1. P-3m1 Nd2O3(0001) on P4/nmm SnO(001): ML-r2SCAN+rVV10 with HSE06 band edges (remark: 4f levels left out) valence offset (film less substrate) -2.24 eV
2. P3̄m1 SrZn₂As₂ (0001)/P4/nmm BiOI (001) heterointerface: ML-r2SCAN+rVV10 with HSE06 band edges valence offset (film less substrate) 2.49 eV
3. R3̄m KTbS₂ (0001)/P4/mmm Ca₃BN₃ (110) heterointerface: ML-r2SCAN+rVV10 with HSE06 band edges (remark: 4f levels left out) valence offset (film less substrate) -0.81 eV
4. P1̄ In₄Sn₃O₁₂ (001)/Fm3̄m PbSe (110) heterointerface: ML-r2SCAN+rVV10 with HSE06 band edges valence offset (film less substrate) -3.07 eV
5. P4̄m2 Ga₂AsP (100) [zincblende (110)]/F4̄3m ZnSe (110) heterointerface: ML-r2SCAN+rVV10 with HSE06 band edges valence offset (film less substrate) 0.82 eV
6. F4̄3m ZnSe (110)/F4̄3m ErNiSb (100) heterointerface: ML-r2SCAN+rVV10 with HSE06 band edges (remark: 4f levels left out) valence offset (film less substrate) -1.57 eV
7. Pnma SrZnO₂ (101)/Pm3̄m SrTiO₃ (110) heterointerface, coincidence cell 3: ML-r2SCAN+rVV10 with HSE06 band edges valence offset (film less substrate) 0.54 eV
8. P4/nmm ThOSe (001)/R3̄m Ba₃As₂O₈ (011̄2) heterointerface: ML-r2SCAN+rVV10 with HSE06 band edges valence offset (film less substrate) 2.38 eV
9. F4̄3m CdS (110)/Cmcm Ta₃N₅ (001) heterointerface, coincidence cell 2: ML-r2SCAN+rVV10 with HSE06 band edges valence offset (film less substrate) -0.48 eV
10. Fm3̄m SrO (100)/Fd3̄m Ge (111) heterointerface: ML-r2SCAN+rVV10 with HSE06 band edges valence offset (film less substrate) -2.99 eV
11. F4̄3m SiGe (110)/F4̄3m InP (110) heterointerface: ML-r2SCAN+rVV10 with HSE06 band edges valence offset (film less substrate) 0.84 eV
12. P3̄m1 CaCd₂P₂ (0001)/F4̄3m GaP (110) heterointerface: ML-r2SCAN+rVV10 with HSE06 band edges valence offset (film less substrate) 0.36 eV
13. Imma Zn₂SnO₄ (001) [spinel (100)]/R3̄m Ca₂PI (0001) heterointerface, coincidence cell 2: ML-r2SCAN+rVV10 with HSE06 band edges valence offset (film less substrate) -1.18 eV
14. R3̄m Bi₂Se₃ (0001)/P6₃/mmc BN (0001) heterointerface: ML-r2SCAN+rVV10 with HSE06 band edges valence offset (film less substrate) 0.86 eV
15. Fm3̄m SnTe (110)/I4/mmm Li₂GeN₂ (213) heterointerface, coincidence cell 2: ML-r2SCAN+rVV10 with HSE06 band edges valence offset (film less substrate) 2.10 eV
16. P-3m1 BaMg2Bi2(10-11) on C2/m SrBi2O4(100): ML-r2SCAN+rVV10 with HSE06 band edges valence offset (film less substrate) 3.15 eV
17. P63/mmc Zr2N2S(0001) on P21 HfZrO4(001) [ferroelectric hafnia (100)]: ML-r2SCAN+rVV10 with HSE06 band edges valence offset (film less substrate) 2.33 eV
18. R-3m Sr3P2O8(01-15) on P21/m V2O5(001): ML-r2SCAN+rVV10 with HSE06 band edges valence offset (film less substrate) 1.63 eV
19. Cmcm SnSe (010)/P6₃/mmc BaAgSb (101̄2) heterointerface: ML-r2SCAN+rVV10 with HSE06 band edges valence offset (film less substrate) -0.69 eV
20. Fm3̄m CaS (100)/Cm ScAl₃N₄ (010) [wurtzite (11-20)] heterointerface: ML-r2SCAN+rVV10 with HSE06 band edges valence offset (film less substrate) 0.36 eV
21. Pm3̄m KMgH₃ (100)/R3̄m CuAlO₂ (011̄2) heterointerface: ML-r2SCAN+rVV10 with HSE06 band edges valence offset (film less substrate) -0.26 eV
22. Fm3̄m NaCl (100)/C2/c Ta₂O₅ (100) heterointerface: ML-r2SCAN+rVV10 with HSE06 band edges valence offset (film less substrate) 0.46 eV
23. Fm3̄m Rb₂O (110)/Pm3̄m CaTiO₃ (100) heterointerface, coincidence cell 3: ML-r2SCAN+rVV10 with HSE06 band edges valence offset (film less substrate) 0.99 eV
24. P-3m1 SnS2(0001) on R-3m Cs2O(10-14), fit 3: ML-r2SCAN+rVV10 with HSE06 band edges valence offset (film less substrate) -1.48 eV
25. R3̄m KErTe₂ (101̄1)/P4₂/nmc ZrO₂ (001) heterointerface: ML-r2SCAN+rVV10 with HSE06 band edges (remark: 4f levels left out) valence offset (film less substrate) 4.06 eV
26. C2/m BiSe₂ (100)/P4₂/m PdS (001) heterointerface: ML-r2SCAN+rVV10 with HSE06 band edges valence offset (film less substrate) 0.35 eV
27. Fm-3m Na2Se(111) on Cmcm DyCl3(001), fit 2: ML-r2SCAN+rVV10 with HSE06 band edges (remark: 4f levels left out) valence offset (film less substrate) 3.95 eV
28. Pmn2₁ Cu₂MgSiSe₄ (010)/Pm3̄m SrMnO₃ (100) heterointerface: ML-r2SCAN+rVV10 with HSE06 band edges valence offset (film less substrate) 0.97 eV
29. P2₁/m Bi₂In₄S₉ (100)/Pnnm CaCl₂ (010) heterointerface: ML-r2SCAN+rVV10 with HSE06 band edges valence offset (film less substrate) 1.25 eV
30. R-3m Sb2Te3(0001) on Pnnm FeP2(001): ML-r2SCAN+rVV10 with HSE06 band edges valence offset (film less substrate) 0.59 eV
31. P4/nmm PrOBr (001)/Pm3̄m SrTiO₃ (100) heterointerface: ML-r2SCAN+rVV10 with HSE06 band edges (remark: 4f levels left out) valence offset (film less substrate) -1.40 eV
32. Fm3̄m LiCl (100)/F4̄3m BeTe (110) heterointerface: ML-r2SCAN+rVV10 with HSE06 band edges valence offset (film less substrate) -3.33 eV